Properties predicted by machine learning for materials that may not exist (not first-principles results):

ML-r2SCAN meta-GGA predicts that Ru4RhGa5 (P4/mmm, No. 123) has a lowest principal unscreened plasma frequency of 5.40 eV. ML-r2SCAN meta-GGA predicts that Sr2Nb (Pnma, No. 62) has a lowest principal unscreened plasma frequency of 1.56 eV. ML-r2SCAN meta-GGA gives YCoCu (Cmcm) a lowest principal unscreened plasma frequency of 2.69 eV. ML-r2SCAN meta-GGA gives PdTi7Zn3 (P3m1) a lowest principal unscreened plasma frequency of 1.47 eV. ML-r2SCAN meta-GGA gives Hf2Al5Fe10Ni7 (Cm, No. 8) a lowest principal unscreened plasma frequency of 2.54 eV. ML-r2SCAN meta-GGA predicts that HfRhIrSi2 (I-4m2, No. 119) has a lowest principal unscreened plasma frequency of 4.12 eV. ML-r2SCAN meta-GGA gives LaNi4Zn8 (I4/mmm, No. 139) a lowest principal unscreened plasma frequency of 3.57 eV. ML-r2SCAN meta-GGA predicts that Ba8Au3Si43 (R32, No. 155) has a lowest principal unscreened plasma frequency of 1.05 eV. ML-r2SCAN meta-GGA predicts that UMo13P9 (P-6m2, No. 187) has a lowest principal unscreened plasma frequency of 1.80 eV. ML-r2SCAN meta-GGA predicts that YNiZn (P-62m) has a lowest principal unscreened plasma frequency of 3.24 eV. ML-r2SCAN meta-GGA predicts that CaMg6Cu6 (Immm) has a lowest principal unscreened plasma frequency of 5.36 eV. ML-r2SCAN meta-GGA gives Cu4AuPbO (Cmcm, No. 63) a lowest principal unscreened plasma frequency of 3.59 eV. ML-r2SCAN meta-GGA predicts that Sr3Au2Al9 (Immm, No. 71) has a lowest principal unscreened plasma frequency of 3.21 eV. ML-r2SCAN meta-GGA predicts that RuNi9Al2 (P4/mmm, No. 123) has a lowest principal unscreened plasma frequency of 3.33 eV. ML-r2SCAN meta-GGA gives YHf2Ni9 (R-3m, No. 166) a lowest principal unscreened plasma frequency of 2.51 eV. ML-r2SCAN meta-GGA gives Fe6Cu5In (Cmmm, No. 65) a lowest principal unscreened plasma frequency of 5.30 eV. ML-r2SCAN meta-GGA predicts that La2IrPdP2O2 (Amm2, No. 38) has a lowest principal unscreened plasma frequency of 0.43 eV. ML-r2SCAN meta-GGA gives In3Ga2Zn (P4/mmm, No. 123) a lowest principal unscreened plasma frequency of 9.10 eV. ML-r2SCAN meta-GGA gives Mn2Ga4GeRu5 (Immm, No. 71) a lowest principal unscreened plasma frequency of 2.66 eV. ML-r2SCAN meta-GGA predicts that Ir3Rh4Ge (P4/mmm, No. 123) has a lowest principal unscreened plasma frequency of 4.69 eV. ML-r2SCAN meta-GGA predicts that La2Cu4Ga3Bi (P-4m2) has a lowest principal unscreened plasma frequency of 3.52 eV. ML-r2SCAN meta-GGA gives TiRh5Sb2 (P-4m2, No. 115) a lowest principal unscreened plasma frequency of 2.38 eV. ML-r2SCAN meta-GGA gives Ag2NiP (Amm2, No. 38) a lowest principal unscreened plasma frequency of 3.79 eV. ML-r2SCAN meta-GGA predicts that Mn2FeRh4Sb (P4/mmm) has a lowest principal unscreened plasma frequency of 3.44 eV.